Surrogate-model predictions.

Ca$_{10}$Lu$_2$Sc$_3$In$_5$O$_{25}$ [Cmc2$_1$], neutral oxygen vacancy, O-rich by ML-r²SCAN -> formation energy E$_f$ 4.42 eV